Rough figures, taken from calculations and perturbed at random.

Approximate HSE06 with spin–orbit coupling | the indium arsenide/AlGaSb (Al content 56.25%) heterojunction (substrate: InAs<sub>0.8125</sub>Sb<sub>0.1875</sub>(001)) | E<sub>v</sub>(InAs) - E<sub>v</sub>(Al<sub>0.5625</sub>Ga<sub>0.4375</sub>Sb) | about -0.2 eV
Property: E<sub>v</sub>(BaHf<sub>0.5</sub>Ge<sub>0.5</sub>O<sub>3</sub>) - E<sub>v</sub>(LaSc<sub>0.5</sub>Lu<sub>0.5</sub>O<sub>3</sub>); system: the BaHf<sub>0.5</sub>Ge<sub>0.5</sub>O<sub>3</sub>/LaSc<sub>0.5</sub>Lu<sub>0.5</sub>O<sub>3</sub> heterojunction (substrate: LaSc<sub>0.5</sub>Lu<sub>0.5</sub>O<sub>3</sub>(001)); approximate dielectric-dependent hybrid with spin–orbit coupling value: about -0.33 eV.
For the Zn<sub>0.5625</sub>Mg<sub>0.4375</sub>S<sub>0.1875</sub>Se<sub>0.8125</sub>/GaAs<sub>0.1875</sub>P<sub>0.75</sub>Sb<sub>0.0625</sub> heterojunction (substrate: Ge(110)), the E<sub>v</sub>(Zn<sub>0.5625</sub>Mg<sub>0.4375</sub>S<sub>0.1875</sub>Se<sub>0.8125</sub>) - E<sub>v</sub>(GaAs<sub>0.1875</sub>P<sub>0.75</sub>Sb<sub>0.0625</sub>) expected from approximate HSE06 with spin–orbit coupling is about -1.3 eV.
When In0.625Ga0.375As0.3125Sb0.6875/In0.125Al0.875As0.125Sb0.875 on InAs(001) is treated with approximate HSE06 with spin–orbit coupling, the E<sub>v</sub>(In<sub>0.625</sub>Ga<sub>0.375</sub>As<sub>0.3125</sub>Sb<sub>0.6875</sub>) - E<sub>v</sub>(In<sub>0.125</sub>Al<sub>0.875</sub>As<sub>0.125</sub>Sb<sub>0.875</sub>) is 0.5 eV.
With approximate HSE06 with spin–orbit coupling, the E<sub>v</sub>(GaAs<sub>0.375</sub>Sb<sub>0.625</sub>) - E<sub>v</sub>(In<sub>0.6875</sub>Al<sub>0.3125</sub>As) for GaAs0.375Sb0.625/In0.6875Al0.3125As on InP(001) is about 0.58 eV.
When the HgMgS (Hg content 6.25%)/Zn<sub>0.8125</sub>Mg<sub>0.1875</sub>S<sub>0.375</sub>Se<sub>0.625</sub> heterojunction (substrate: GaAs(001)) is treated with approximate HSE06 with spin–orbit coupling, the E<sub>v</sub>(Hg<sub>0.0625</sub>Mg<sub>0.9375</sub>S) - E<sub>v</sub>(Zn<sub>0.8125</sub>Mg<sub>0.1875</sub>S<sub>0.375</sub>Se<sub>0.625</sub>) is -1.3 eV.
We report the approximate HSE06 with spin–orbit coupling E<sub>v</sub>(In<sub>0.1875</sub>Ga<sub>0.8125</sub>As<sub>0.8125</sub>P<sub>0.1875</sub>) - E<sub>v</sub>(AlAs) for the In<sub>0.1875</sub>Ga<sub>0.8125</sub>As<sub>0.8125</sub>P<sub>0.1875</sub>/aluminum arsenide heterojunction (substrate: GaAs(001)) as 0.54 eV.
Next is the AlGaN (Al content 6.25%)/In<sub>0.375</sub>Al<sub>0.5</sub>Ga<sub>0.125</sub>N heterojunction (substrate: GaN(0001)) (remark: this method failed a lab check: barrier for holes), where approximate HSE06 with spin–orbit coupling puts the E<sub>v</sub>(Al<sub>0.0625</sub>Ga<sub>0.9375</sub>N) - E<sub>v</sub>(In<sub>0.375</sub>Al<sub>0.5</sub>Ga<sub>0.125</sub>N) at -0.45 eV.
According to approximate HSE06 with spin–orbit coupling, the E<sub>v</sub>(Al<sub>0.1875</sub>Ga<sub>0.8125</sub>As<sub>0.9375</sub>Sb<sub>0.0625</sub>) - E<sub>v</sub>(GaAs) for the Al<sub>0.1875</sub>Ga<sub>0.8125</sub>As<sub>0.9375</sub>Sb<sub>0.0625</sub>/gallium arsenide heterojunction (substrate: GaAs(110)) equals about -0.18 eV.
The entry for the AlPSb (Sb content 12.5%)/AlGaAs (Al content 12.5%) heterojunction (substrate: GaAs(001)) records the approximate HSE06 with spin–orbit coupling E<sub>v</sub>(AlP<sub>0.875</sub>Sb<sub>0.125</sub>) - E<sub>v</sub>(Al<sub>0.125</sub>Ga<sub>0.875</sub>As) as about -0.44 eV.
With exchange and correlation described by approximate HSE06 with spin–orbit coupling, the E<sub>v</sub>(In<sub>0.4375</sub>Ga<sub>0.5625</sub>P) - E<sub>v</sub>(In<sub>0.5625</sub>Al<sub>0.4375</sub>P) for the InGaP (In content 43.75%)/InAlP (In content 56.25%) heterojunction (substrate: GaAs(001)) is about 0.1 eV.
